# Neural-network predictions for possibly hypothetical materials (not first-principles results)

Q: What does ML-r²SCAN give for monoclinic Sc<sub>4</sub>Pd<sub>3</sub>Pt<sub>2</sub> [C2/m]?
A: The interband ε2 (1.25 eV) is 22.0.

Task: estimate the ML-r²SCAN result for orthorhombic Ba<sub>7</sub>Si<sub>7</sub>Ni<sub>7</sub>SnAu<sub>42</sub> [Pnma].
Answer: interband ε2 (1.25 eV) 29.8

Task: estimate the ML-r²SCAN result for tetragonal Ta<sub>12</sub>In<sub>25</sub>Re<sub>18</sub>Au<sub>5</sub> [P4mm].
Answer: interband ε2 (1.25 eV) 33.3

Q: What does ML-r²SCAN give for monoclinic HfScSn<sub>3</sub> [C2/m]?
A: The interband ε2 (1.25 eV) is 34.9.